# A fitted model's guesses for real and hypothetical materials

ML-r2SCAN+rVV10 run on BaO(001) with an Ir(111) overlayer (remark: this method failed a lab check) finished: wetting angle = 129 degrees
ML-r²SCAN run on YIn6Ge6PdN2 in Amm2 finished: energy of the lowest plasmon mode = 13.7 eV